Machine-learning estimates for known or invented materials.

When In2Zn5Se8 (Ama2) is calculated with ML-r2SCAN+rVV10 and r2SCAN, the max. shear d coefficient is 3.5 pC/N.
When Sc4Y4O11 (P1) is calculated with ML-r²SCAN, the max. shear d coefficient is 4.8 pC/N.